compound	method	work of adhesion W_adh for rigid separation [J/m2]
monolayer ZrNCl/Ir(110)	ML-r2SCAN+rVV10	0.64
monolayer GeS/TiTe2	ML-r2SCAN+rVV10	0.30
monolayer WSe2/Nb2CS2	ML-r2SCAN+rVV10	0.36
monolayer ZrS2/Td-MoTe2	ML-r2SCAN+rVV10	0.27
monolayer TiS3/TaN(100)	ML-r2SCAN+rVV10	3.84
monolayer SnS/AuAl2(111)	ML-r2SCAN+rVV10	1.16
monolayer α-In2Se3 (octahedral In down)/graphite	ML-r2SCAN+rVV10	0.32
monolayer MoTe2/Td-WTe2	ML-r2SCAN+rVV10	0.29
monolayer MoSSe (S side down) on Pb(110)	ML-r2SCAN+rVV10	0.48
monolayer ZrSe2/W(110)	ML-r2SCAN+rVV10	1.82
monolayer ZrS2/Ni(100)	ML-r2SCAN+rVV10	2.08
monolayer GaS/TaN(110)	ML-r2SCAN+rVV10	2.82
monolayer PtTe2/IrO2(110)	ML-r2SCAN+rVV10	1.19
monolayer MoSSe (Se side down)/CoSi2(110)	ML-r2SCAN+rVV10	0.59
monolayer GaTe/Re(0001)	ML-r2SCAN+rVV10	1.16
monolayer ZrSe3/Mg(0001)	ML-r2SCAN+rVV10	1.63
monolayer GaTe on VN(100)	ML-r2SCAN+rVV10	0.40
monolayer PdSe2/Al(100)	ML-r2SCAN+rVV10	3.68
monolayer SnS2/In(101)	ML-r2SCAN+rVV10	0.61
monolayer MoSe2/Cd(10-10)	ML-r2SCAN+rVV10	0.43
monolayer antimonene on Pb(100)	ML-r2SCAN+rVV10	0.38
monolayer PtS2/NiAl(110)	ML-r2SCAN+rVV10	1.35
monolayer MoS2/Mo(100)	ML-r2SCAN+rVV10	2.69
monolayer ZrS3/Au(111)	ML-r2SCAN+rVV10	0.53
monolayer ZrNCl/Pd(100)	ML-r2SCAN+rVV10	0.57
monolayer GaS/Pt(110)	ML-r2SCAN+rVV10	1.27
monolayer MoSi2N4/TaN(100)	ML-r2SCAN+rVV10	0.85
monolayer h-BN/HfTe2	ML-r2SCAN+rVV10	0.25
monolayer SnO/Ti3C2Cl2	ML-r2SCAN+rVV10	0.19
monolayer α-In2Se3 (octahedral In down)/Td-WTe2	ML-r2SCAN+rVV10	0.27
monolayer PbI2/Cu(111)	ML-r2SCAN+rVV10	0.42
monolayer BiOCl on TaN(100)	ML-r2SCAN+rVV10	1.20